Neural-network predictions for materials that may not exist

With ML-r²SCAN, we obtain for the Ti(S) alloy at 800 K a free energy change per solute atom on segregation from the bulk to grain boundaries of -0.48 eV. Calculations on Cd in Ta at 650 K with ML-r²SCAN yield a free energy change per solute atom on segregation from the bulk to grain boundaries of -0.42 eV. Calculations on N solute in hcp Co at 800 K with ML-r²SCAN yield a free energy change per solute atom on segregation from the bulk to grain boundaries of -0.49 eV. With ML-r²SCAN, we obtain for the Co(La) alloy at 500 K a free energy change per solute atom on segregation from the bulk to grain boundaries of -1.98 eV. Calculations on S in Rh at 600 K with ML-r²SCAN yield a free energy change per solute atom on segregation from the bulk to grain boundaries of -1.57 eV. Calculations on the Ni(I) alloy at 850 K with ML-r²SCAN yield a free energy change per solute atom on segregation from the bulk to grain boundaries of -1.30 eV. With ML-r²SCAN, we obtain for the Pt(Mg) alloy at 900 K a free energy change per solute atom on segregation from the bulk to grain boundaries of 0.06 eV. With ML-r²SCAN, we obtain for the Au(Ir) alloy at 650 K a free energy change per solute atom on segregation from the bulk to grain boundaries of -0.06 eV. Calculations on the Ru(Al) alloy at 550 K with ML-r²SCAN yield a free energy change per solute atom on segregation from the bulk to grain boundaries of -0.37 eV. With ML-r²SCAN, we obtain for the Cu(Ti) alloy at 700 K a free energy change per solute atom on segregation from the bulk to grain boundaries of -0.43 eV. With ML-r²SCAN, we obtain for the Pt(Au) alloy at 550 K a free energy change per solute atom on segregation from the bulk to grain boundaries of -0.17 eV. Calculations on the Al(Ga) alloy at 900 K with ML-r²SCAN yield a free energy change per solute atom on segregation from the bulk to grain boundaries of -0.24 eV. Calculations on Te in Rh at 550 K with ML-r²SCAN yield a free energy change per solute atom on segregation from the bulk to grain boundaries of -0.93 eV. Calculations on the Ru(Hg) alloy at 750 K with ML-r²SCAN yield a free energy change per solute atom on segregation from the bulk to grain boundaries of -0.88 eV. With ML-r²SCAN, we obtain for the Rh(Li) alloy at 600 K a free energy change per solute atom on segregation from the bulk to grain boundaries of -0.28 eV. With ML-r²SCAN, we obtain for Sr in Pt at 450 K a free energy change per solute atom on segregation from the bulk to grain boundaries of -1.55 eV. Calculations on the Pt(N) alloy at 500 K with ML-r²SCAN yield a free energy change per solute atom on segregation from the bulk to grain boundaries of -0.40 eV. Calculations on the Ni(Sc) alloy at 550 K with ML-r²SCAN yield a free energy change per solute atom on segregation from the bulk to grain boundaries of -0.95 eV. Calculations on Rh in Cu at 850 K with ML-r²SCAN yield a free energy change per solute atom on segregation from the bulk to grain boundaries of -0.13 eV. Calculations on the Ag(Cr) alloy at 450 K with ML-r²SCAN yield a free energy change per solute atom on segregation from the bulk to grain boundaries of -0.04 eV. Calculations on the Co(Te) alloy at 600 K with ML-r²SCAN yield a free energy change per solute atom on segregation from the bulk to grain boundaries of -0.85 eV. Calculations on the Pt(Cd) alloy at 700 K with ML-r²SCAN yield a free energy change per solute atom on segregation from the bulk to grain boundaries of -0.20 eV. With ML-r²SCAN, we obtain for Ca in Ni at 500 K a free energy change per solute atom on segregation from the bulk to grain boundaries of -1.63 eV. With ML-r²SCAN, we obtain for the Co(Mg) alloy at 550 K a free energy change per solute atom on segregation from the bulk to grain boundaries of -0.53 eV. Calculations on Cr in Co at 850 K with ML-r²SCAN yield a free energy change per solute atom on segregation from the bulk to grain boundaries of -0.20 eV. Calculations on the Mo(B) alloy at 450 K with ML-r²SCAN yield a free energy change per solute atom on segregation from the bulk to grain boundaries of -2.97 eV. Calculations on Cr in Ni at 850 K with ML-r²SCAN yield a free energy change per solute atom on segregation from the bulk to grain boundaries of -0.18 eV. Calculations on Bi solute in hcp Co at 750 K with ML-r²SCAN yield a free energy change per solute atom on segregation from the bulk to grain boundaries of -0.95 eV. With ML-r²SCAN, we obtain for the Ni(K) alloy at 650 K a free energy change per solute atom on segregation from the bulk to grain boundaries of -2.00 eV. Calculations on the Ti(Cu) alloy at 400 K with ML-r²SCAN yield a free energy change per solute atom on segregation from the bulk to grain boundaries of -0.39 eV. With ML-r²SCAN, we obtain for the Ru(Ni) alloy at 450 K a free energy change per solute atom on segregation from the bulk to grain boundaries of -0.37 eV. Calculations on S in Ta at 850 K with ML-r²SCAN yield a free energy change per solute atom on segregation from the bulk to grain boundaries of -2.30 eV.